Values estimated by a neural network for real and hypothetical materials (not first-principles results):

Compound & Symmetry & Method & Optical dielectric constant \\
\hline
ordered In$_{0.2}$Al$_{0.8}$N & #146 & ML-r2SCAN & 4.63 \\
HfAg$_2$Sr$_2$Se$_5$ & #12 & ML-HSE06 & 7.33 \\
Ti$_2$ZrHfCa$_4$O$_{12}$ & #25 & ML-HSE06 & 4.38 \\
B2O3 & R-3c & ML-HSE06 & 2.57 \\